* glassy Ge16Te14Se70: an ML model of a learned potential specific mass 4.30 g/cm³
* glassy Mg0.57Sr0.22Y0.21O0.576N0.353: an ML model of a learned potential specific mass 3.84 g/cm³
* glassy Si24P22Se19S35: an ML model of a learned potential specific mass 2.36 g/cm³
* amorphous As81Sr19 oxide: an ML model of a learned potential specific mass 3.81 g/cm³
* amorphous Ga77Ti15Sc8 oxide: an ML model of a learned potential specific mass 4.29 g/cm³
* amorphous As29Ge21Ta9Te41: an ML model of a learned potential specific mass 5.29 g/cm³
* glassy 37.8La2O3·51.9SiO2·10.4Sc2O3: an ML model of a learned potential specific mass 4.84 g/cm³
* glassy Si0.51Al0.49O1.191N0.376: an ML model of a learned potential specific mass 2.72 g/cm³
* amorphous Al51La32Si9Y8 oxide: an ML model of a learned potential specific mass 4.33 g/cm³
* glassy 54SiO2·40TiO2·6SrO: an ML model of a learned potential specific mass 2.94 g/cm³
* glassy Ga3As55S42: an ML model of a learned potential specific mass 3.51 g/cm³
* amorphous As12Ga11Sb27Te45Se5: an ML model of a learned potential specific mass 5.67 g/cm³